# Surrogate-model predictions (not first-principles results)

We ran ML-r²SCAN+rVV10 with HSE06 band edges on Pm-3m BaNbO3(110) on R-3m LiCoO2(10-14) (remark: this method failed a lab check) and found that its n-type Schottky barrier height is 1.42 eV.

When the (111) surface of Rb2CS3 [Ibca] is calculated with ML-r²SCAN+rVV10, the E<sub>vac</sub> − E<sub>VBM</sub> is 4.39 eV.

We ran ML-r²SCAN+rVV10 on the (001) surface of C<sub>8</sub>H<sub>7</sub>KO<sub>2</sub>S [#14] and found that its E<sub>vac</sub> − E<sub>VBM</sub> is 4.78 eV.

When amorphous Si0.9Ta0.1O1.76N0.2 on monolayer WS2 is calculated with ML-r²SCAN with hybrid band edges (remark: a learned potential made the glass; this method failed a lab check), the conduction band lineup (Si<sub>0.9</sub>Ta<sub>0.1</sub>O<sub>1.76</sub>N<sub>0.2</sub> measured from WS<sub>2</sub>) is 2.07 eV.

When PdS<sub>2</sub> monolayer/Os(10-10) is calculated with ML-r²SCAN+rVV10, the unrelaxed separation energy per unit area is 4.22 J/m^2.

When a neutral Cl vacancy in Cs2ZrCl6 [Fm-3m] (Cl-rich) is calculated with ML-r²SCAN+rVV10, the defect formation enthalpy ΔH<sub>f</sub> is 4.23 eV.

We ran ML-r²SCAN+rVV10 with HSE06 band edges on monolayer ZrS3 on Ir(110) (remark: this method failed a lab check) and found that its n-type Schottky barrier height is 0.31 eV.

When the (0001) surface of InPd<sub>3</sub>Mg<sub>3</sub> [#166] is calculated with ML-r²SCAN, the surface formation energy is 1.04 J/m^2.

We ran ML-HSE06 with spin–orbit coupling on the interface of In<sub>0.5625</sub>Al<sub>0.4375</sub>As with AlAs<sub>0.4375</sub>Sb<sub>0.5625</sub> (substrate: In<sub>0.625</sub>Al<sub>0.3125</sub>Ga<sub>0.0625</sub>P(001)) (remark: this method failed a lab check) and found that its conduction band lineup (AlAs<sub>0.4375</sub>Sb<sub>0.5625</sub> measured from In<sub>0.5625</sub>Al<sub>0.4375</sub>As) is 0.20 eV.

We ran ML-r²SCAN on glassy Si<sub>0.62</sub>Al<sub>0.26</sub>Sc<sub>0.12</sub>O<sub>1.81</sub> (remark: a learned potential made the glass) and found that its estimated E<sub>gap</sub> (incl. tail states) is 4.37 eV.

We ran an ML model of a dielectric-dependent hybrid with spin–orbit coupling on the interface of β-Al<sub>0.75</sub>Ga<sub>1.25</sub>O<sub>3</sub> with β-Al<sub>1.5</sub>Ga<sub>0.5</sub>O<sub>3</sub> (substrate: β-Ga<sub>2</sub>O<sub>3</sub>(001)) (remark: this method failed a lab check) and found that its valence band lineup (β-Al<sub>0.75</sub>Ga<sub>1.25</sub>O<sub>3</sub> measured from β-Al<sub>1.5</sub>Ga<sub>0.5</sub>O<sub>3</sub>) is 0.23 eV.

When glassy Te<sub>0.6</sub>S<sub>0.22</sub>Sb<sub>0.18</sub> is calculated with ML-r²SCAN+rVV10 (remark: a learned potential made the glass), the ρ is 5.27 g/cc.

When the interface of β-Al<sub>1.25</sub>In<sub>0.5</sub>Ga<sub>0.25</sub>O<sub>3</sub> with β-In<sub>0.25</sub>Y<sub>1.75</sub>O<sub>3</sub> (substrate: β-Al<sub>1.25</sub>In<sub>0.5</sub>Ga<sub>0.25</sub>O<sub>3</sub>(−201)) is calculated with an ML model of a dielectric-dependent hybrid with spin–orbit coupling (remark: this method failed a lab check), the conduction band lineup (β-In<sub>0.25</sub>Y<sub>1.75</sub>O<sub>3</sub> measured from β-Al<sub>1.25</sub>In<sub>0.5</sub>Ga<sub>0.25</sub>O<sub>3</sub>) is 0.98 eV.

We ran ML-HSE06 with spin–orbit coupling on Zn0.0625Mg0.9375S0.0625Se0.9375/In0.5625Al0.4375As0.75P0.25 on In0.125Al0.875As(001) (remark: this method failed a lab check) and found that its conduction band lineup (In<sub>0.5625</sub>Al<sub>0.4375</sub>As<sub>0.75</sub>P<sub>0.25</sub> measured from Zn<sub>0.0625</sub>Mg<sub>0.9375</sub>S<sub>0.0625</sub>Se<sub>0.9375</sub>) is -0.27 eV.

We ran ML-r²SCAN+rVV10 on glassy Nb<sub>0.47</sub>B<sub>0.42</sub>Ti<sub>0.11</sub>O<sub>2.02</sub> (remark: a learned potential made the glass) and found that its formation energy relative to the pure elements is -2.75 eV per atom.

When a-HfO<sub>2</sub> with a largely disordered Sr<sub>3</sub>Nb overlayer, with 7 O/nm² at the interface is calculated with ML-r²SCAN (remark: a learned potential made the glass; this method failed a lab check), the metal gate effective work function is 3.29 eV.